Neural-network predictions for known or invented materials (not first-principles results):

Calculations on rhombohedral Y3ScRu8 (space group R3m, No. 160) with ML-r2SCAN yield a plasma frequency of 3.56 eV.
With ML-r2SCAN, we obtain for a (001) slab of tetragonal Mn3FeCo4As2 (space group I4/mmm, No. 139) a WF of 3.88 eV.
With ML-PBEsol, we obtain for a (0001) slab of trigonal Ti9Sn2N4 (space group P-3c1, No. 165) a WF of 4.58 eV.
Calculations on amorphous Zr75Nb25 oxide with ML-r²SCAN+rVV10 (remark: a learned potential made the glass) yield an elastic modulus of 125 GPa.
Calculations on aluminum in rhodium at 750 K with ML-r2SCAN yield a grain-boundary segregation free energy ΔG_seg of -0.17 eV.
With ML-r²SCAN+rVV10, we obtain for a Pt (111)/olivine-type BeAl2O4 (101) stack (remark: this method failed a lab check) a work of separation (WoS) of 1.22 J/m².
With ML-r²SCAN+rVV10, we obtain for double-layer InOBr (remark: this method failed a lab check) an interlayer separation energy of 0.214 J/m².
Calculations on tetragonal BaSm2PdO5 (space group P4/mbm, No. 127) with ML-r²SCANh yield a static dielectric constant ε0 of 22.1.
With ML-r2SCAN, we obtain for orthorhombic Al3Mo (space group Pnma, No. 62) a plasma frequency of 2.59 eV.
With ML-r2SCAN, we obtain for tetragonal CuZnGe (space group P4/nmm, No. 129) a plasma frequency of 7.46 eV.
With ML-r2SCAN, we obtain for orthorhombic ScNi3Si2 (space group Imma, No. 74) a plasma frequency of 3.17 eV.
Calculations on a (10-10) slab of hexagonal AgAmO2 (space group P63/mmc, No. 194) with ML-r²SCAN+U yield an ionization energy of 4.47 eV.
With ML-r²SCAN+U, we obtain for orthorhombic Pb5CuNb2O11 (space group Cmcm, No. 63) a predicted band gap of 1.77 eV.
With ML-r²SCAN+rVV10, we obtain for a Bi (0001)/Sr-terminated orthorhombic perovskite-type SrZrO3 (101) stack (remark: this method failed a lab check) a work of separation (WoS) of 0.37 J/m².
With ML-RPBE, we obtain for the (11-21) surface of NdMgAg (space group P-62m) an Ead of N using RPBE of -1.67 eV.
Calculations on P on O's site in CaGa2O4 (space group P21/c) (in the growth that favours it most) with ML-r²SCAN with HSE06 band edges (remark: further charges may be stable) yield an energy of defect formation with the Fermi level at the gap centre of 2.41 eV.
With ML-r2SCAN, we obtain for amorphous SiLaAlOx (Si:La:Al = 69:26:5) (remark: a learned potential made the glass) a predicted bandgap with tail states of 4.51 eV.
Calculations on a zirconium dopant on an yttrium site in monoclinic YSc3O6 (space group P21/m, No. 11) with ML-DD-RSH-CAM (remark: further charges may be stable) yield a (0/−) CTL above the VBM of 5.60 eV.
With ML-r2SCAN, we obtain for Sc2PtGe (space group P4/mmm) a predicted band gap of 0.00 eV.
Calculations on an arsenic dopant on a selenium site in monoclinic GeSiSe3 (space group C2/m, No. 12) with ML-r²SCAN+rVV10 with HSE06 band edges (remark: further charges may be stable) yield a (0/−) CTL above the VBM of 0.50 eV.
Calculations on tetragonal AgZn2ScS4 (space group I-42m, No. 121) with ML-r2SCAN (remark: without LO-TO splitting) yield an ω_max(Γ) of 365 cm^-1.
Calculations on a dilute Ag impurity in rhombohedral Sb (space group R-3m, No. 166) with ML-r²SCAN+rVV10 yield a solution energy referenced to the solute's elemental chemical potential of 0.87 eV.
With ML-HSE06+SOC, we obtain for GaAs0.875P0.125/In0.1875Ga0.8125Sb on GaAs(001) (remark: this method failed a lab check) an electron barrier from GaAs0.875P0.125 into In0.1875Ga0.8125Sb of 0.00 eV.
With ML-HSE06, we obtain for amorphous Si79Ti14Sc7 oxide (remark: a learned potential made the glass) a predicted bandgap with tail states of 4.95 eV.
Calculations on an Al (111)/antifluorite-type Na2O (110) stack with ML-r²SCAN+rVV10 (remark: this method failed a lab check) yield a work of separation (WoS) of 1.30 J/m².
Calculations on monoclinic SrNi3Cu2O6 (space group Cm, No. 8) with ML-r2SCAN yield a mh* of 1.85 m0.
With ML-r2SCAN, we obtain for the (100) surface of Fe2AlO4 (space group Fd-3m) a WF of 4.84 eV.
With ML-r2SCAN, we obtain for the S–Au antisite pair in orthorhombic Au2O2(SO4) (space group Pcca, No. 54) (charge: 0) an energy cost of swapping two nearby atoms of 3.52 eV.
Calculations on hexagonal KZnSc (space group P-6m2, No. 187) with ML-r²SCAN+rVV10 yield a predicted band gap of 0.00 eV.
Calculations on P-3m1 CaMg2N2 (10-11)/P63/mmc Mg (0001), fit 2 with ML-r²SCAN+rVV10 (remark: this method failed a lab check) yield a work of interfacial separation of 0.81 J/m².
With ML-r²SCAN+rVV10 with HSE06 band edges, we obtain for the Pna21 ZnGeN2 (010)/P-3m1 La2O2S (0001) heterojunction, fit 2 a hole barrier from ZnGeN2 into La2O2S of 0.38 eV.
With ML-r²SCAN+rVV10 with HSE06 band edges, we obtain for a magnesium dopant on an indium site in rhombohedral ordered InAs0.5P0.5 (space group R3m, No. 160) (in the growth regime where the defect forms most readily) (remark: further charges may be stable) an energy of defect formation with the Fermi level at the gap centre of 0.57 eV.